A fitted model's guesses for known or invented materials (not calculations)

[ML-HSE06] MgCdZn2S4 (I-42m), (102) surface, from the bulk band edges: E_vac − E_VBM = 6.9 eV
[ML-r²SCAN] (11-24) trigonal ReKCsF6 surface (No. 163), from the bulk band edges: E_vac − E_VBM = 5.0 eV